Rough figures, taken from calculations and perturbed at random.

The approximate r2SCAN functional places the (0/2-) CTL above the VBM for Ti on Zr's site next to a vacancy of Zr in monoclinic ZrO2 (P21/c) (remark: the host may rearrange around Ti_Zr–v_Zr(0); the host may rearrange around Ti_Zr–v_Zr(-2); Ti_Zr–v_Zr can rearrange into a lower defect) at 1.66 eV.
Note that the approximate HSE06 pairing energy (positive means attraction) for neutral defects for a Na interstitial next to substitutional C on the O site in α-quartz SiO2 (P3221) is about 4.01 eV.
Q: What is the approximate PBE0 (-/2-) CTL above the VBM for substitutional La on the Al site next to substitutional C on the Al site in sapphire (Al2O3)? A: 5.95 eV.
At the approximate r2SCAN+rVV10 level, the rigid work of separation for monolayer PbI2 in contact with VS2 is 0.3 J/m2.
